Estimates, from a fitted model

Columns: ML-estimated band gap [electronvolts]; ML-estimated thermal conductivity [W/(m K)]; ML-estimated ion-clamped dielectric constant
Ga1.08Sb0.92Se0.003 = 0.62 16.2 15.1
TlRu2RbCl2O3 = 1.49 1.61 4.75
MoSn2CoO7 = 1.86 5.3 4.51
Tl2TaS4Hg = 2.15 0.432 6.8
Sc0.5Hf0.16F3.84 = 5.26 1.56 2.27
Ge6Te10Pb = 0.62 0.69 16.9
Ag3In3Cd2S8 = 1.91 1.12 5.8
Ir0.6Rh0.4Sb3Pt0.004 = 0.20 8.1 22.4
HgAg2GeSe4 = 0.95 0.433 9.1
GaSr3HO4 = 4.35 1.87 3.60
In0.22Ga0.78As = 1.12 10.4 11.2
BiIrV = 0.16 4.09 25.4
NiPB0.02H6N0.98O5 = 4.38 1.72 2.59
Li0.1Mn0.9Co0.1O2 = 1.29 5.4 6.8
Ti6LaNa2KO15 = 3.27 1.69 4.68
Cu3P0.2W0.8S3Se = 2.12 2.63 6.3
HoNaSe2 = 3.11 2.72 5.3
Na2Ir0.98Pb0.02O3 = 0.37 3.35 8.2
RbBa2Br5 = 6.13 0.65 3.07
HgSrSiSe4 (Ama2) = 2.61 0.54 6.2
Na3PW3O13 = 3.74 1.64 3.31
AlAs0.1Sb0.9 = 1.61 19.6 9.9
ZrRb2Cl4I2 = 2.87 0.62 3.32
PdCdSe3 = 0.91 1.85 12.1
MgRh2O3.98S0.02 = 2.15 10.9 5.5
Ba2O7Sb2 = 3.83 2.98 3.71
Ba2Ca0.4Pb0.6MoO6 = 2.55 1.23 4.84
YBa2AsO6 = 4.64 3.83 3.92
Lu0.36Ho0.64VO4 (I41/amd) = 3.67 6.8 3.99
AgSm2CsSe4 (Cmcm) = 1.72 0.91 6.2
Ge0.34Sr0.66S (Pnma) = 2.57 1.21 5.7
Bi2Y2PrClO7 = 2.97 1.33 4.61